Please note that all values here are machine-learned estimates of the indicated method's results, not actual calculations or measurements. Some random noise has been added.

System: W occupying one Ge site in the first coordination shell of Mn at a site normally held by Ge in SiGe, ordered as zinc blende (the real alloy is random); functional: ML-estimated HSE06; binding energy (drop in energy from two distant neutral defects to one neutral pair): 0.6 eV.
With the ML-estimated HSE06 functional, the binding energy of the added interstitial for interstitial S bound to a dopant-vacancy complex of composition Ga4V in Ge (remark: all defects neutral) works out to 5.7 eV.
The neutral-state binding energy for silicon with Co on the Si sublattice sitting right next to a substitutional Se atom, according to ML-estimated HSE06, is about 2.1 eV.
Evaluating the binding energy (energy released when two neutral defects form a neutral pair) for a defect pair in SiGe with one Ru atom in place of a host Si atom next to one Pd atom in place of a host Ge atom with ML-estimated HSE06 gives about 0.2 eV.
For the total binding energy (energy released on assembling the neutral cluster from isolated neutral defects) of a monovacancy with two Be and one S substituted in its first shell in germanium, ML-estimated HSE06 yields about 3.7 eV.
The ML-estimated HSE06 pair dissociation energy (energy needed to split the neutral pair into isolated neutral defects) for the nearest-neighbour configuration of interstitial Al and the Zn_i defect in Si (Fd-3m) is about 0.9 eV.
Using ML-estimated HSE06, we find that the neutral-state binding energy for the 1NN complex of N at an interstitial site with one Sc atom in place of a host Si atom in Si is 2.0 eV.
We consider a pair of adjacent defects in SiGe, ordered as zinc blende (the real alloy is random) comprising Al substituting for Si and a single Fe atom replacing Si, for which the ML-estimated HSE06 pair binding strength (energy by which the neutral pair lies below its separate neutral constituents) is about 0.52 eV.
Estimated neutral-pair binding energy for a pair of adjacent defects in Si comprising Li occupying one Si site and a single Nb interstitial (ML-estimated HSE06): 2.9 eV.
Here the defect binding energy (pair and separate parts all uncharged, positive means bound) for F on a host lattice site immediately neighbouring the Na_i defect in Si (Fd-3m) is given by ML-estimated HSE06 as 1.74 eV.
What does ML-estimated HSE06 give for the trap binding energy (last interstitial only, all species neutral, positive if trapped) of an extra N atom between lattice sites held at a vacancy with two P on neighbouring lattice sites in germanium? 2.23 eV.
ML-estimated HSE06 | a complex of one vacancy and four Mg on adjoining lattice sites in Ge (remark: all defects neutral) | cumulative binding energy | 3.81 eV
Evaluating the binding energy (drop in energy from two distant neutral defects to one neutral pair) for Sb occupying one Ge site directly beside a single Ag interstitial in SiGe (F-43m) with ML-estimated HSE06 gives 0.4 eV.
The neutral-pair binding energy for Be on the Si sublattice and the Fe-on-Si substitution side by side in Si, according to ML-estimated HSE06, is 0.5 eV.
The ML-estimated HSE06 number for the defect binding energy (pair and separate parts all uncharged, positive means bound) of a single Zn interstitial trapped at a vacancy left by a missing Ge atom in SiGe (F-43m) is 3.9 eV.
